Estimates, from a fitted model

# ML-estimated band gap [electronvolts]; ML-estimated melting temperature [K]; ML-estimated formation enthalpy [eV/atom]; ML-estimated incompressibility [GPa]
BiSTe: 0.28 943 -0.26 36.8
KSe$_2$Tl: 1.7 869 -0.75 20.8
tetragonal AgCuPr$_2$S$_4$ [#82]: 2.1 1489 -1.57 70
Cd$_{0.9352}$Al$_{0.0273}$Bi$_{0.0409}$Se$_{0.9966}$: 1.8 1348 -0.69 51
AgMgN: 1.2 1376 -0.29 107
La$_2$YClO$_4$: 5.2 2184 -3.71 86
P$_{0.5}$Te$_{0.5}$: 1.2 704 0.02 25.8
H8C2SeCl6: 4.3 305 -0.46 9.1
In$_2$SrGe$_4$Se$_4$: 1.2 1043 -0.63 37.8
Na0.06Li0.94GaO2: 5.5 1724 -2.33 87
Hf$_2$Rb$_3$P$_5$S$_{18}$: 2.8 1029 -0.92 17.7
BaP$_2$TeO$_8$: 4.5 1205 -2.42 46.0
SrSH: 3.3 1275 -1.50 42.6
Sc$_2$Eu$_2$S$_5$: 1.5 1855 -2.32 70
K$_{0.02}$Cs$_{0.98}$BaAsS$_4$: 2.9 1020 -1.24 19.5
HfSe$_{1.8}$Te$_{0.2}$: 0.77 1680 -1.42 37.0
Hf$_3$Rb$_4$O$_{14}$: 4.8 1331 -2.07 51
Bi$_2$Zr$_2$Tm$_4$S$_{13}$: 1.2 1597 -1.67 60
RbTbS4: 2.4 1283 -1.46 44.2
ScCu$_3$Se$_{2.25}$Sb$_{0.75}$: 0.43 1303 -0.72 70
Ag$_3$SCl: 1.2 861 -0.29 47.8
AlLiK$_2$As$_2$: 1.7 1127 -0.76 29.7
CeBW$_3$O$_{12}$: 3.1 1401 -2.57 80
Ar$_{0.96}$Hf$_{0.04}$: 11.1 108 -1.00 3.13